Ti4Al2Si2GeO16 [P1], at 300 K
functional: ML-r2SCAN+U
frequency below which heat is carried (50%): 67.5 cm-1

SrRh2GeBi [P4/nmm]
functional: ML-r2SCAN meta-GGA
interband ε2 (5 eV): 6.42

rhombohedral Sc₄ZrPdAl₂ [R3̄m, No. 166]
functional: ML-r2SCAN meta-GGA
Young's modulus: 106 GPa

orthorhombic Co₂TeSeIBr [Pmmn, No. 59]
functional: ML-r2SCAN+rVV10
least unscreened plasma energy over polarisations: 0.50 eV